Surrogate-model predictions

Q: What does ML-predicted HSE06 give for the Be_Hf-Sn_Hf pair in monoclinic HfO2 [P21/c]?
A: The binding energy of the complex formed via Be_Hf(+2) + Sn_Hf(0) → Be_Hf–Sn_Hf(+2) is 0.38 eV.

Q: What does surrogate HSE06 give for the nearest-neighbour pair of the Se-on-As substitution and a single P atom replacing Ga in zinc-blende GaAs?
A: The pair binding energy for a Fermi level at the valence band's top is -1.03 eV.